A fitted model's guesses for possibly hypothetical materials (not first-principles results).

ML-r2SCAN+rVV10 run on CaLaAsSe (space group R3m), (11-20) face finished: valence band maximum below the vacuum level = 4.19 eV
ML-r2SCAN+rVV10 run on BaSI (space group C2/m), (100) face finished: valence band maximum below the vacuum level = 5.88 eV
ML-r2SCAN meta-GGA run on Tb5C3N (space group P-1), (301) face (remark: 4f levels left out) finished: valence band maximum below the vacuum level = 2.77 eV
ML-r2SCAN+U+rVV10 run on K2Ba2Sr6Te9 (space group P42/m), (111) face finished: valence band maximum below the vacuum level = 4.46 eV
ML-r2SCAN meta-GGA run on Mg2TiO3 (space group R-3m), (11-23) face finished: valence band maximum below the vacuum level = 2.28 eV
ML-r2SCAN meta-GGA run on KNa3PbO4 (space group P-1), (010) face finished: valence band maximum below the vacuum level = 4.19 eV
ML-r2SCAN meta-GGA run on SrNd2O4 (space group Pnma), (001) face (remark: 4f levels left out) finished: valence band maximum below the vacuum level = 5.37 eV
ML-r2SCAN meta-GGA run on ZrCrBi2AsS7 (space group P63), (10-10) face finished: valence band maximum below the vacuum level = 5.44 eV
ML-r2SCAN meta-GGA run on KB3O5 (space group C2/c), (401) face finished: valence band maximum below the vacuum level = 5.96 eV
ML-r2SCAN meta-GGA run on KIn4TeCl5 (space group R-3), (0001) surface finished: valence band maximum below the vacuum level = 5.41 eV
ML-r2SCAN+rVV10 run on ordered TlSe0.5S1.5 (space group C2/c), (100) face finished: valence band maximum below the vacuum level = 4.85 eV
ML-r2SCAN meta-GGA run on Ca2WTeO8 (space group Pnc2), (100) surface finished: valence band maximum below the vacuum level = 6.51 eV